Surrogate-model predictions

formula	functional	work of separation [J/m²]
Fm$\bar{3}$m Pd(100)/C2/m Nb$_6$C$_5$(110) interface	surrogate r2SCAN+rVV10	4.03
I4/mmm Hf$_3$Te$_2$(001)/Fm$\bar{3}$m ScSe(100) interface	surrogate r2SCAN+rVV10	0.71